Estimated by a model fitted to DFT

ML-predicted r2SCAN+rVV10 gives Rh(001) bonded to rock salt-structured TaC(001) (remark: this method has passed no lab check, and failed one on pairs that react) an interface separation energy of 4.05 J/m^2.
ML-predicted r2SCAN+rVV10 predicts that tetragonal Hf3Si2(111) grown on bcc W(111) has a work of separation per unit area of 4.8 J/m^2.
ML-predicted r2SCAN+rVV10 predicts that Im-3m Li(100) on Pm-3m SrTiO3(100) (remark: this method failed a lab check: work of separation) has a work of separation per unit area of 1.72 J/m^2.
ML-predicted r2SCAN+rVV10 gives cubic NiAl(110) grown on perovskite GdScO3(100) (remark: this method failed a lab check: work of separation) a work of separation per unit area of 1.52 J/m^2.
ML-predicted r2SCAN+rVV10 predicts that fcc Pt(111) grown on monoclinic As2Te3(001) (remark: this method failed a lab check: work of separation) has a work of separation per unit area of 2.06 J/m^2.
ML-predicted r2SCAN+rVV10 gives bcc Cr(100) grown on trigonal BaSb2O6(11-20) (remark: this method failed a lab check: work of separation) a work of separation per unit area of 3.21 J/m^2.
ML-predicted r2SCAN+rVV10 gives cubic TaC(100) grown on rhombohedral SnSb2Te4(0001) (remark: this method failed a lab check: work of separation) a work of separation per unit area of 0.68 J/m^2.
ML-predicted r2SCAN+rVV10 gives rutile RuO2(100) grown on L10 MnPt(110) a work of separation per unit area of 2.72 J/m^2.
ML-predicted r2SCAN+rVV10 predicts that P63mc CdSe(11-20) on R-3m MgAl2Se4(0001) has a work of separation per unit area of 0.21 J/m^2.
ML-predicted r2SCAN+rVV10 gives cubic YIr2(110) grown on hexagonal Sr(0001) a work of separation per unit area of 2.66 J/m^2.
ML-predicted r2SCAN+rVV10 gives β′-TaRu(101) grown on stannite Cu2CdGeTe4(110) (remark: this method failed a lab check: work of separation) a work of separation per unit area of 2.39 J/m^2.
ML-predicted r2SCAN+rVV10 predicts that tetragonal Nb3B2(110) grown on fcc Pd(110) has a work of separation per unit area of 4.77 J/m^2.